Estimates, from a fitted model

Columns: ML-estimated forbidden gap [eV]; ML-estimated volume modulus [gigapascals]
Sr10Ge16B6O51 is 5.27 102
KLaHgTe3 is 1.76 21.8
Cl2GaHg3O6Ta is 3.06 62
Na2Sn1.13Si0.87Hg3S8 is 2.61 27.6
SnSeO4 is 4.38 31.6
CdSn(BiO3)2 is 2.66 107
GaBr is 2.52 18.3
LiLa3Cl2O4 is 5.55 76
Zr0.43Ta1.57N3.03O0.12 is 1.54 270
Sn2TeSe4I2 is 1.44 20.7
Cs2SnBr1.7Cl4.3 is 3.88 10.5
Bi0.4Dy0.6VO4 is 2.70 121
rhombohedral BaTa2As2O11 (R-3m) is 3.85 62
FeP2O4 is 3.01 56
Mg2Ge0.72Si0.28 is 0.71 54
Cu2.09Zn1.06Ge0.95Se3.96S0.04 is 1.37 67
AgHg2P0.95As0.05O4 is 2.70 57
orthorhombic Sr2VP3 (Cmce) is 0.78 54
Sn2FeS2F3 is 1.81 34.7
orthorhombic Bi0.39Se3As1.61 (Pnma) is 1.21 29.3
InPtSmO5 is 2.15 185
Rb2SnBr5.59I0.41 is 2.38 12.5
NaZr2Al5O12 is 5.99 149
cubic CdO0.3S0.7 (F-43m) is 2.00 70
Bi8.2In0.8Se6O7.5 is 1.01 67
Al0.98In0.02N is 5.78 207
EuBiW2SO8 is 2.30 82
GeN is 2.22 84
HoPS4 is 3.07 45.9
Zn1.35Cd0.65Te3O8 is 3.67 46.3
Cs2SnF6 is 7.80 18.5
Te0.87S0.13 is 0.59 19.3